A fitted model's guesses for known or invented materials (not simulated directly):

## SrPtAgP (P4/nmm)
ML-r2SCAN results
elastic tensor component C13: 46 GPa

## Ca2MgNi4Ga3 (P-4m2)
ML-r2SCAN results
elastic tensor component C13: 81 GPa